Crystal  Symmetry  System  Theory  Result
ordered Ba3Sb0.5P1.5  I-42d  temperature: 300  ML-r2SCAN  isotopically pure average lattice thermal conductivity at 300 K (r2SCAN, BTE) 0.74 W/(m K)
ordered SrSe0.75S0.25  Ccc2  T = 300 K  ML-r2SCAN+rVV10  lattice thermal conductivity without isotope scattering 5.5 W/(m K)
CaMg2WO6  R3  T = 300 K  ML-r2SCAN+rVV10  lattice thermal conductivity without isotope scattering 5.5 W/(m K)
Ta2NbO7F  Cmmm  T = 300 K  ML-r2SCAN  lattice thermal conductivity without isotope scattering 10.4 W/(m K)
Ca6N3I2Cl  P-3m1  -  ML-r2SCAN  isotopically pure average lattice thermal conductivity at 300 K (r2SCAN, BTE) 4.0 W/(m K)
Mg2SnHfN4  I-42m  -  ML-r2SCAN  isotopically pure average lattice thermal conductivity at 300 K (r2SCAN, BTE) 55 W/(m K)
Sc5Ga2AgSe8S3  Pm  T = 300 K  ML-r2SCAN  lattice thermal conductivity without isotope scattering 1.31 W/(m K)
CdInAlTeSe3  P1  T = 300 K  ML-r2SCAN+rVV10  lattice thermal conductivity without isotope scattering 3.7 W/(m K)
Lu2SiO5  P21/c  -  ML-r2SCAN  isotopically pure average lattice thermal conductivity at 300 K (r2SCAN, BTE) 3.3 W/(m K)
PdSeO3  C2/m  T = 300 K  ML-r2SCAN+rVV10  lattice thermal conductivity without isotope scattering 4.6 W/(m K)
YGaTeO6  P-31c  -  ML-r2SCAN  isotopically pure average lattice thermal conductivity at 300 K (r2SCAN, BTE) 10.5 W/(m K)
CsScH2As2O8  P-1  temperature: 300  ML-r2SCAN  isotopically pure average lattice thermal conductivity at 300 K (r2SCAN, BTE) 1.33 W/(m K)
Ag3NbS4  P-43m  -  ML-r2SCAN  isotopically pure average lattice thermal conductivity at 300 K (r2SCAN, BTE) 2.06 W/(m K)
Ag2GaAsO4  P-3m1  -  ML-r2SCAN  isotopically pure average lattice thermal conductivity at 300 K (r2SCAN, BTE) 12.6 W/(m K)
ordered BeTe0.875S0.125  P-4n2  -  ML-r2SCAN+rVV10  isotopically pure average lattice thermal conductivity at 300 K (r2SCAN, BTE) 45 W/(m K)
Li2In8Fe3Te16  I4mm  at 300 K  ML-r2SCAN+rVV10  lattice thermal conductivity without isotope scattering 0.96 W/(m K)